K3Sb7O9Te3 in P63 / ML-r2SCAN / bulk modulus: 18 GPa
Pm-3m BaSnO3(110) on P-3m1 BaMg2As2(0001), fit 2 / ML-r2SCAN+rVV10 with HSE06 band edges / valence offset (film less substrate): -2.8 eV
Ga2RhK(001) in P4/nmm / ML-r2SCAN+rVV10 / work function: 2.3 eV
β-Al0.25In0.25Ga1.5O3/β-Al1.5In0.25Ga0.25O3 interface on β-In0.25Ga1.75O3(010) / an ML model of a dielectric-dependent hybrid + spin-orbit coupling (remark: this method failed a lab check) / electron barrier from the first layer into the second: 0.9 eV
HgAgTeBr in Pmma / ML-HSE06+D3 / estimated band gap: 2.0 eV
Cu10Mg3Sr3Ge5(11-21) in P-62m / ML-r2SCAN / work function: 3.6 eV
La(H2PO2)3 in P-1, La and P on each other's sites, charge: 0 / ML-r2SCAN / energy to exchange two nearby atoms: 4.1 eV
Sc4Ti12In3Ni3Au in P321 / ML-r2SCAN / shear modulus: 50 GPa
ordered Ga0.875In0.125P in F-43m, neutral P monovacancy, P-rich / ML-r2SCAN / formation energy: 3.6 eV
amorphous SiO2/HfO2 with a mixed-oxide dipole layer (50% Po, 50% Nb) / ML-r2SCAN (remark: a learned potential made the glass; this method failed a lab check; the HfO2 is largely crystalline) / threshold shift: -0.79 V
rock-salt magnesium oxide (100) on a hexagonal cadmium selenide (11-20) substrate / ML-r2SCAN+rVV10 with HSE06 band edges / valence offset (film less substrate): -0.8 eV
GdK3As2S8 in C2/c / ML-r2SCAN+rVV10 / mean electron effective mass: 1.1 m_e
ScIn2W4N6 in R-3m, (0001) surface / ML-r2SCAN+rVV10 / work function: 4.1 eV
PtSc in I41/amd / ML-r2SCAN / plasma frequency: 4.6 eV
InAlAs2(001) with a HfZn2 overlayer / ML-r2SCAN with HSE06 band edges (remark: this method failed a lab check) / electron barrier: 0.5 eV
EuSi2 on c-BN(110) / ML-r2SCAN / interface energy: 3.0 J/m²
ML zirconium disulfide/nickel disilicide (111) / ML-r2SCAN+rVV10 with HSE06 band edges (remark: this method failed a lab check) / electron barrier: 0.4 eV
Al0.68Bi0.2Si0.12O1.56 glass / ML-r2SCAN+rVV10 (remark: a learned potential made the glass) / density: 4.5 g/cm³
Ti2VSi in P42/n, (110) surface / ML-r2SCAN / work function: 3.7 eV
amorphous Ti63B37 / ML-r2SCAN (remark: a learned potential made the glass; the modulus is about 15% above a fully relaxed glass's) / Young's modulus: 182 GPa
hexagonal zinc sulfide (0001)B [4H polytype] covered by monoclinic Lu2WO6(001), lattice match 2 / ML-r2SCAN+rVV10 (remark: this method failed a lab check) / work of separation: 1.2 J/m²
Bi8GaNbPu3Na2 in P4/mmm / ML-r2SCAN+rVV10 / estimated band gap: 0.0 eV
Sc2(CN2)3 in R-3c, interstitial H / ML-HSE06 (remark: further charges may be stable) / transition level above valence band (+1/0): 3.1 eV
AlMgYSe4 in Imma, Y-site Zr, in the growth that favours it most / ML-r2SCAN+rVV10 with HSE06 band edges (remark: further charges may be stable) / formation energy with Fermi level in mid gap: -0.8 eV